Compound; Functional; Remark; Electron barrier [eV]
α-W(110)/rhombohedral ZnSnF6(01-12) Schottky contact; ML-r2SCAN+rVV10 with HSE06 band edges; this method failed a lab check; 0.71
Fm-3m Pd(111) on Fddd Sc2S3(001); ML-r2SCAN+rVV10 with HSE06 band edges; this method failed a lab check; 0.48
I4/mcm Mo5Si3(101) on P42/mnm SnO2(100), fit 2; ML-r2SCAN+rVV10 with HSE06 band edges; this method failed a lab check; -0.38
anti-ThCr2Si2-type La2BiO2(101)/orthorhombic La2TiO5(100) Schottky contact; ML-r2SCAN+rVV10 with HSE06 band edges; this method failed a lab check; 1.09
tetragonal MoO2(101)/orthorhombic Si2CN4(100) Schottky contact; ML-r2SCAN+rVV10 with HSE06 band edges; this method failed a lab check; 3.25
orthorhombic SrSn(111)/tetragonal InPS4(100) Schottky contact; ML-r2SCAN+rVV10 with HSE06 band edges; this method failed a lab check; 1.26
P63/mmc C(0001) on I4/mmm Na4OI2(001); ML-r2SCAN+rVV10 with HSE06 band edges; this method failed a lab check; 2.59
P63/mmc Sr(0001) on P4/mmm K2PdCl4(001); ML-r2SCAN+rVV10 with HSE06 band edges; this method failed a lab check; 0.41
Fdd2 Y3Ge5(001) on Fm-3m K2S(111); ML-r2SCAN+rVV10 with HSE06 band edges; this method failed a lab check; 0.88
cubic Ba3SnO(100)/cubic CdS(100) Schottky contact; ML-r2SCAN+rVV10 with HSE06 band edges; this method failed a lab check; 0.01
hexagonal TaSi2(10-10)/cubic CaO(100) Schottky contact; ML-r2SCAN+rVV10 with HSE06 band edges; this method failed a lab check; 1.45
hexagonal Ti3Se4(10-10)/tetragonal CdAs2(100) Schottky contact, coincidence cell 2; ML-r2SCAN+rVV10 with HSE06 band edges; this method failed a lab check; 0.17
β-MoTe2(001)/tetragonal HgCdTe2(100) [zincblende (110)] Schottky contact; ML-r2SCAN+rVV10 with HSE06 band edges; this method failed a lab check; 0.03
face-centered cubic Au(110)/tetragonal Si3Ge(110) [diamond structure (100)] Schottky contact; ML-r2SCAN+rVV10 with HSE06 band edges; this method failed a lab check; 0.49
orthorhombic AuSn4(110)/cubic Rb2SnCl6(111) Schottky contact; ML-r2SCAN+rVV10 with HSE06 band edges; this method failed a lab check; 0.41
tetragonal TiAl3(001)/tetragonal BaO2(001) Schottky contact; ML-r2SCAN+rVV10 with HSE06 band edges; this method failed a lab check; 2.11